Crystal & Theory & Remark & Contact angle [°] \\
\hline
CuAu (101)/ZrSi (210) (FeB type) stack & ML-r2SCAN+rVV10 & this method failed a lab check & 25 \\